| Compound | Method | Remark | Separation work [J/m²] |
|---|---|---|---|
| Al(100) (Fm-3m) deposited on CaPdF₆(01-12) (R-3) | ML-r2SCAN+rVV10 | this method failed a lab check | 5.80 |
| Pm-3m FeCo(110) on I41/amd TiO2(101) | ML-r2SCAN+rVV10 | this method failed a lab check | 1.39 |
| CsO(011) (Immm) deposited on Sb₂Se₃(100) (Pnma) | ML-r2SCAN+rVV10 | this method failed a lab check | 0.28 |
| PtS₂(0001) (P-3m1) deposited on TiS₂(0001) (P-3m1), fit 2 | ML-r2SCAN+rVV10 | this method failed a lab check | 0.31 |
| P-43m Cu3VS4(110) on F-43m BeTe(110) | ML-r2SCAN+rVV10 | this method failed a lab check | 0.66 |
| MoTe₂(001) (P2₁/m) deposited on C(111) (Fd-3m) | ML-r2SCAN+rVV10 | this method failed a lab check | 1.44 |
| Ba₅Ta₄O₁₅(0001) (P-3m1) deposited on AgScSe₂(10-14) (P-3m1) | ML-r2SCAN+rVV10 | this method failed a lab check | 0.67 |
| Fm-3m Cu(111) on Fm-3m MgSe(100) | ML-r2SCAN+rVV10 | this method failed a lab check | 0.97 |
| TiAl₃(112) (I4/mmm) deposited on Mg₃P₂O₈(011) (P2₁/c) | ML-r2SCAN+rVV10 | this method failed a lab check | 0.57 |
| Fm-3m LiBr(100) on P-3m1 Tm2O2S(01-11) | ML-r2SCAN+rVV10 | this method failed a lab check | 0.62 |
| Pt₃Ge(211) (I4/mcm) deposited on Co₂B(211) (I4/mcm) | ML-r2SCAN+rVV10 | this method failed a lab check | 3.98 |
| PtTe₂(0001) (P-3m1) deposited on AlInN₂(100) (Pmc2₁) [wurtzite (11-20)] | ML-r2SCAN+rVV10 | this method failed a lab check | 0.64 |
| Lu₂Ti₂O₇(110) (Fd-3m) deposited on Sr₂Si(001) (Pnma) | ML-r2SCAN+rVV10 | this method failed a lab check | 1.15 |
| WSe₂(0001) (P6₃/mmc) deposited on BaSnF₆(11-20) (R-3) | ML-r2SCAN+rVV10 | this method failed a lab check | 0.23 |
| Pnma NiSi(001) on Pnma YAlO3(001) | ML-r2SCAN+rVV10 | this method failed a lab check | 1.93 |
| TiC(100) (Fm-3m) deposited on MgF₂(100) (P4₂/mnm) | ML-r2SCAN+rVV10 | this method failed a lab check | 0.50 |
| LaPb₃(111) (Pm-3m) deposited on GaAs(111)B (F-43m) | ML-r2SCAN+rVV10 | this method failed a lab check | 1.26 |
| Gd₂BiO₂(001) (I4/mmm) deposited on Ta₃S₂(010) (Aem2) | ML-r2SCAN+rVV10 | this method failed a lab check | 1.76 |
| LaAlO₃(110) (Pm-3m) deposited on BaSnO₃(110) (Pm-3m) | ML-r2SCAN+rVV10 | this method failed a lab check | 3.24 |
| P-3m1 Ta2C(01-11) on Fm-3m NdS(100) | ML-r2SCAN+rVV10 | this method failed a lab check | 1.78 |
| P63mc KSnAs(10-10) on Cmcm MgTi2O5(001) | ML-r2SCAN+rVV10 | this method failed a lab check | 0.62 |
| Cmc21 Rb2S3(110) on Fm-3m SrS(100) | ML-r2SCAN+rVV10 | this method failed a lab check | 0.33 |
| TaNi₂(110) (I4/mmm) deposited on Ba₂PCl(0001) (R-3m) | ML-r2SCAN+rVV10 | this method failed a lab check | 0.85 |
| SrTiO₃(110) (Pm-3m) deposited on Ba₃GeO(010) (Pnma) | ML-r2SCAN+rVV10 | this method failed a lab check | 1.10 |